Approximate values from a learned model (not simulated directly):

Ca2VCr3RhO15 in Cm
functional: ML-r2SCAN+U and HSE06
ε(0): 11.0

Sn2In5Mg in Pbam
functional: ML-DFT-r2SCAN
plasma frequency: 7.26 eV

SnSrK2Te4 in P2_12_12
functional: ML-DFT-HSE06
estimated Eg: 1.57 eV

KNdS2 (10-14) on a ZrCoBi (100) substrate
functional: ML-r2SCAN+rVV10
remark: this method failed a lab check
work of separation: 1.31 J/m^2

amorphous Hf81Ti14Mg2Ta3 oxide
functional: ML-r2SCAN with HSE06's shift
remark: a learned potential made the glass; this method failed a lab check
estimated E_Tauc: 4.36 eV

Cs2Sc2HfTe6 in C2/m, (13-1) surface
functional: ML-r2SCAN+rVV10
VBM depth below vacuum: 4.41 eV

ZnTeF6 in R-3
functional: ML-DFT-HSE06
electronic contribution to the dielectric constant: 2.64

CsBC4N4 in I4_1/a
functional: ML-DD-r2SCANH with spin-orbit coupling
estimated Eg: 10.52 eV

InGaAs (In content 87.5%)/In0.3125Al0.6875As0.4375Sb0.5625 interface on a (001) GaSb substrate
functional: ML-HSE06 + SOC
remark: this method failed a lab check
conduction-band offset (In0.3125Al0.6875As0.4375Sb0.5625 minus In0.875Ga0.125As): 1.15 eV

Ni5Tb2Ge2 in I-42d, (101) facet
functional: ML-DFT-r2SCAN
work function: 3.38 eV

IrMg4Sr in Cmcm
functional: ML-DFT-r2SCAN
estimated Eg: 0.00 eV

Sr2CrTaO6 in Fm-3m, (211) surface, from the bulk band edges
functional: ML-DFT-HSE06
VBM depth below vacuum: 6.20 eV

Ga2InLa5 in I4/mcm, (112) facet
functional: ML-DFT-r2SCAN
surface energy σ: 0.86 J/m^2

HfCu2Te3 in C2/m, point defect N_{Te}, under the most favorable growth conditions for the defect
functional: ML-r2SCAN with HSE06 band edges
remark: further charges may be stable
formation energy ΔEf with the Fermi level at the center of the bandgap: 1.35 eV

AuGa2–O-terminated diamond (001) interface
functional: ML-r2SCAN with HSE06 band edges
remark: this method failed a lab check
φBn: 3.49 eV

Sm (samarium metal) in R-3m, (10-11) facet
functional: ML-r2SCAN+rVV10
work function: 3.16 eV

Rh10Ge4P in R-3m
functional: ML-DFT-r2SCAN
shear modulus of elasticity: 71 GPa

Re (rhenium) in P6_3/mmc, dilute-limit Si incorporation
functional: ML-DFT-r2SCAN
solution enthalpy referenced to the pure solute element: 0.02 eV

Ag2SiP2 in I-42d, vacancy-mediated silicon self-diffusion, ion charge: 3, path: the easiest
functional: ML-r2SCAN+rVV10 on a learned potential's paths
barrier height for migration: 1.15 eV

4H-SiC covered by amorphous Sc0.8Ti0.2O1.6
functional: ML-r2SCAN with hybrid band edges
remark: a learned potential made the glass; this method failed a lab check
electron barrier height: 0.18 eV

Al9P in Pm, Al_P + P_Al antisite pair, charge: 0
functional: ML-DFT-r2SCAN
defect formation energy E_form of a closely spaced antisite pair: 0.37 eV

ScZrRu3WN4 in R3m
functional: ML-DFT-r2SCAN
shear modulus of elasticity: 144 GPa

PdRhTe2 in P-3m1
functional: ML-DFT-r2SCAN
E_form: -0.37 eV per atom

VPt3–H-terminated diamond (001) interface
functional: ML-DFT-r2SCAN
interface energy E_int: 2.07 J/m^2